{"compound": "a-Ir–C–H (19 at.% Ir, 36 at.% C and 45 at.% H, mass density 2.068 g cm⁻³)", "method": "ML-r2SCAN+rVV10", "remark": "a learned potential made the glass", "formation energy [eV/atom]": 0.12}
{"compound": "(331)-oriented NaBi2 surface", "space_group": "Fd-3m", "method": "ML-DFT (r2SCAN)", "work function [eV]": 3.55}
{"compound": "(0001)-oriented MgScGe2Te6 surface", "space_group": "R3", "method": "ML-r2SCAN+rVV10", "surface energy [J/m²]": 0.15}
{"compound": "Li2HoVCo3Po", "space_group": "P6_3/mmc", "method": "ML-DFT (r2SCAN)", "phonon-limited resistivity at 300 K [μΩ cm]": 64}
{"compound": "Nd3MgPt2", "space_group": "P-3m1", "method": "ML-DFT (r2SCAN)", "formation energy [eV per atom]": -0.86}
{"compound": "(010)-oriented Sc4Al2N surface", "space_group": "Cmmm", "method": "an ML model of the study of adsorption in HSE06 (starting from r2SCAN's structures)", "adsorption energy of H2O by HSE06 [eV]": -0.74}
{"compound": "palladium diarsenide (100) deposited on strontium hydride bromide (001)", "method": "ML-r2SCAN+rVV10", "remark": "this method failed a lab check", "work of separation [J/m²]": 0.27}
{"compound": "BL MnLu2Te4", "method": "ML-r2SCAN+rVV10", "remark": "this method failed a lab check", "work of separation [J/m²]": 0.292}
{"compound": "LaGd3O4Br4", "space_group": "Amm2", "system": "missing oxygen atom (V_O)", "method": "ML-DD-RSH-CAM", "remark": "further charges may be stable", "transition level above valence band (+1/0) [eV]": 4.52}
{"compound": "amorphous lanthanum magnesium oxide (Mg/(La+Mg) = 0.2)", "method": "ML-r2SCAN+rVV10", "remark": "a learned potential made the glass", "formation energy [eV/atom]": -3.49}
{"compound": "La4Ag3Au2", "space_group": "P-3m1", "method": "ML-DFT (r2SCAN)", "predicted band gap [eV]": 0.00}
{"compound": "hafnium ditelluride/monolayer indium monoselenide junction", "method": "ML-r2SCAN+rVV10", "unrelaxed work of separation [J/m²]": 0.26}
{"compound": "a-Ca-Al-Y-O-N (cation ratio Ca:Al:Y = 52:31:17, N/(N+O) = 0.15)", "method": "ML-r2SCAN+rVV10", "remark": "a learned potential made the glass", "formation energy [eV/atom]": -2.99}
{"compound": "(010)-oriented SiNi6Sb surface", "space_group": "Pnma", "method": "ML-DFT (r2SCAN)", "work function [eV]": 4.60}
{"compound": "magnesium(0001)/magnesium titanate (0001)", "method": "ML-r2SCAN+rVV10 with HSE06 band edges", "electron barrier [eV]": 0.60}
{"compound": "BaMgTe2O7", "space_group": "Ama2", "system": "Cl on O's site", "method": "ML-r2SCAN with HSE06 band edges", "remark": "further charges may be stable", "transition level above valence band (+1/0) [eV]": 2.73}
{"compound": "Ti2In5/gallium nitride (0001) stack", "method": "ML-r2SCAN with HSE06 band edges", "remark": "this method failed a lab check", "electron barrier [eV]": 0.67}
{"compound": "Ca2Sr2Sn", "space_group": "I4/mmm", "method": "ML-DFT (r2SCAN)", "predicted band gap [eV]": 0.00}
{"compound": "K2Rb2CdTe3As4", "space_group": "R-3m", "method": "ML-DFT (r2SCAN)", "static dielectric constant": 10.3}
{"compound": "(10-14)-oriented InTaO3 surface", "space_group": "R-3", "method": "an ML model of the study of adsorption in HSE06+D4 (starting from r2SCAN's structures)", "adsorption energy of CO by HSE06+D4 [eV]": -0.55}
{"compound": "amorphous Al43Si34Sc23 oxide", "method": "ML-DFT (r2SCAN)", "remark": "a learned potential made the glass", "formation energy [eV/atom]": -3.17}
{"compound": "strontium hydride bromide (001) deposited on ferroelectric orthorhombic zirconia(100)", "method": "ML-r2SCAN+rVV10", "remark": "this method failed a lab check", "work of separation [J/m²]": 0.48}
{"compound": "RbMgF3", "space_group": "P63/mmc", "system": "O on F's site", "method": "ML-hybrid DFT (HSE06)", "remark": "further charges may be stable", "transition level above valence band (+1/0) [eV]": 1.62}
{"compound": "La2PtAg3", "space_group": "P-6", "method": "ML-DFT (r2SCAN)", "predicted band gap [eV]": 0.00}